SrPtPdNi2 [P4/nmm]
functional: ML-r²SCAN
universal anisotropy index: 0.268